According to ML-r2SCAN meta-GGA, KNaTeO3 (P-3) (remark: without LO-TO splitting) has a maximum zone-center phonon frequency (no LO-TO splitting) of 766 1/cm.
At the ML-r2SCAN meta-GGA level, GdCdSe2Cl (No. 215) (remark: without LO-TO splitting) shows a maximum zone-center phonon frequency (no LO-TO splitting) of 213 1/cm.